Machine-learning estimates, not calculations

{"compound": "TiSe2(0001) deposited on MoGe2(001)", "method": "ML-estimated r2SCAN+rVV10", "interfacial work of separation [J m⁻²]": 1.44}
{"compound": "LiTl(110) deposited on TiSi2(111) [Fddd]", "method": "ML-estimated r2SCAN+rVV10", "interfacial work of separation [J m⁻²]": 1.32}